Machine-learning estimates for real and hypothetical materials.

When monoclinic Au4 Hf1 P4 Sc1 Ti1 (Pm) is calculated with ML-r2SCAN, the total solar absorptance of an opaque surface is 49.6 %.
We ran ML-r²SCAN+rVV10 shifted to the HSE06 gap on monoclinic C₉H₁₂Bi₂O₅ (P2₁) and found that its 589 nm refractive index is 1.93.